formula; space group; functional; result
HfAu9In2; P-6, No. 174; ML-r2SCAN; Drude plasma energy ħΩ_p 4.4 eV
Ca6Al4SiB3; P31m, No. 157; ML-r²SCAN, from the Fermi surface; average unscreened plasma frequency 2.9 eV
LaFe9Si4; Cm, No. 8; ML-r2SCAN; Drude plasma energy ħΩ_p 2.4 eV
InSnS; Pmn21, No. 31; ML-r²SCAN+rVV10; Drude plasma energy ħΩ_p 4.4 eV
Sc2Ni3; Cmce, No. 64; ML-r2SCAN; Drude plasma energy ħΩ_p 2.9 eV
Ta2Ru5InB2; P4/mbm; ML-r2SCAN; Drude plasma energy ħΩ_p 3.0 eV
SrMg2Ni; P4mm, No. 99; ML-r2SCAN; Drude plasma energy ħΩ_p 4.4 eV
Nd2Ru3Pd; R-3m, No. 166; ML-r2SCAN; Drude plasma energy ħΩ_p 3.7 eV